Machine-learned estimates follow: all values approximate what the named method would give, and none is a calculation or measurement. Some random noise has been added.

The short answer is that the surrogate hybrid DFT (HSE06) binding energy (positive if they attract) (between neutral defects) for an interstitial Ni atom paired with the Al self-interstitial (Ni(i)–Al(i)) in θ-aluminium oxide (C2/m, no. 12) is 0.0 eV.
Within the surrogate hybrid DFT (HSE06) approximation, the binding energy of the complex for neutral defects (energy cost of separating the pair) for the (As_Si + W_Ge) complex in zinc-blende SiGe (atomically ordered alloy) takes the value 1.5 eV.
The surrogate DFT (r2SCAN) functional places the relaxed adhesion energy (work per area to split the interface, minimized over which surface keeps the impurity) for pseudobrookite-structured tantalum(V) nitride (110) covered first with 4.4 atoms/nm² of S and then with silver(111) (remark: not checked against measurements) at 0.3 J/m^2.
System: the chromium(110)/VSi-terminated A15-structured trivanadium silicide (001) stack with an amount of H equivalent to 2/3 ML between the layers (remark: this method has passed no lab check, and failed one on pairs that react); functional: surrogate r2SCAN+rVV10; relaxed film-substrate work of separation: about 3.8 J/m^2.
Here the binding energy of the complex (positive if bound) for neutral pair from neutral constituents for the F–Br complex (F_Si–Br_Si) in zinc-blende SiGe (chemically ordered alloy) is given by surrogate hybrid DFT (HSE06) as 2.22 eV.
